Surrogate-model predictions

Compound, Case, Method, Remark, Transition level above valence band (0/-1) [eV]
baddeleyite-type HfO2, In–Co complex (In_Hf–Co_i), surrogate HSE06 hybrid DFT, shallow levels aren't counted, 4.28
wurtzite GaN, In–Na complex (In_Ga–Na_Ga), ML-HSE06 hybrid DFT, shallow levels aren't counted, 0.62